interface of Ga₀.₁₈₇₅Al₀.₈₁₂₅P with Ga₀.₀₆₂₅Al₀.₉₃₇₅As, strained to GaAs (001); ML-HSE06 with spin–orbit coupling (remark: this method failed a lab check); valence band offset ΔE_v (positive if lower in the second layer): -0.27 eV
interface of Ga₀.₆₂₅Al₀.₃₇₅N with Zn₀.₈₁₂₅Cd₀.₁₈₇₅O, strained to Al₀.₉₃₇₅Ga₀.₀₆₂₅N (0001); ML-HSE06 with spin–orbit coupling (remark: this method failed a lab check); valence band offset ΔE_v (positive if lower in the second layer): -0.55 eV
interface of In₀.₃₁₂₅Al₀.₆₈₇₅As₀.₀₆₂₅P₀.₉₃₇₅ with GaAs, strained to In₀.₃₁₂₅Ga₀.₆₈₇₅P (001); ML-HSE06 with spin–orbit coupling (remark: this method failed a lab check); valence band offset ΔE_v (positive if lower in the second layer): -0.87 eV
InAs/AlAs0.5625P0.4375 on InP(001); ML-HSE06 with spin–orbit coupling (remark: this method failed a lab check); valence band offset ΔE_v (positive if lower in the second layer): 0.61 eV
interface of In₀.₀₆₂₅Al₀.₁₂₅Ga₀.₈₁₂₅As with In₀.₂₅Al₀.₇₅As₀.₅Sb₀.₅, strained to InP (001); ML-HSE06 with spin–orbit coupling (remark: this method failed a lab check); valence band offset ΔE_v (positive if lower in the second layer): -0.07 eV
interface of MgTe₀.₀₆₂₅S₀.₉₃₇₅ with GaP₀.₃₇₅As₀.₆₂₅, strained to Zn₀.₆₈₇₅Cd₀.₃₁₂₅S (001); ML-HSE06 with spin–orbit coupling (remark: this method failed a lab check); valence band offset ΔE_v (positive if lower in the second layer): -1.60 eV
interface of Zn₀.₆₈₇₅Mg₀.₃₁₂₅S₀.₆₂₅Te₀.₃₇₅ with Ga₀.₅₆₂₅In₀.₄₃₇₅P, strained to Zn₀.₆₈₇₅Cd₀.₃₁₂₅Se (001); ML-HSE06 with spin–orbit coupling (remark: this method failed a lab check); valence band offset ΔE_v (positive if lower in the second layer): -0.24 eV
interface of In₀.₁₈₇₅Ga₀.₈₁₂₅As₀.₆₈₇₅Sb₀.₃₁₂₅ with Al₀.₅₆₂₅In₀.₄₃₇₅As, strained to In₀.₃₇₅Al₀.₆₂₅As (001); ML-HSE06 with spin–orbit coupling (remark: this method failed a lab check); valence band offset ΔE_v (positive if lower in the second layer): 0.66 eV
interface of Ga₀.₂₅In₀.₇₅As with In₀.₁₂₅Al₀.₄₃₇₅Ga₀.₄₃₇₅Sb, strained to InP (001); ML-HSE06 with spin–orbit coupling (remark: this method failed a lab check); valence band offset ΔE_v (positive if lower in the second layer): -0.67 eV
interface of GaSb₀.₅As₀.₅ with CdSe₀.₀₆₂₅S₀.₉₃₇₅, strained to Hg₀.₁₂₅Mg₀.₈₇₅Se (001); ML-HSE06 with spin–orbit coupling (remark: this method failed a lab check); valence band offset ΔE_v (positive if lower in the second layer): 1.69 eV
Al0.0625In0.9375P0.5625Sb0.4375/In0.1875Al0.3125Ga0.5As on GaAs0.4375Sb0.5625(001); ML-HSE06 with spin–orbit coupling (remark: this method failed a lab check); valence band offset ΔE_v (positive if lower in the second layer): 0.42 eV
interface of Ge₀.₃₄₃₇₅Si₀.₆₅₆₂₅ with Ge₀.₀₆₂₅Si₀.₉₃₇₅, strained to Si₀.₀₆₂₅Ge₀.₉₃₇₅ (001); ML-HSE06 with spin–orbit coupling (remark: this method failed a lab check); valence band offset ΔE_v (positive if lower in the second layer): 0.13 eV